Approximate values from a learned model for known or invented materials (not calculations).

Task: estimate the ML-r²SCAN+rVV10 result for chromium monoselenide (R3m, #160).
Answer: mean linear thermal expansion at 300 K 14.1 ppm/K